Estimated by a model fitted to DFT

The (Al$_{Si}$ + In$_{Si}$) complex in 4H-SiC was studied in ML-estimated hybrid DFT (HSE06), where its E$_{bind}$ ((Al$_{Si}$-In$_{Si}$)$^{0}$ from Al$_{Si}^{0}$ + In$_{Si}^{0}$, isolated defects minus complex) equals 0.32 eV.
A vacancy of Si next to interstitial C in diamond cubic Si in Fd-3m was studied in estimated hybrid DFT (HSE06), where its E$_{bind}$ (Fermi energy at mid-gap, isolated defects minus complex) equals 3.23 eV.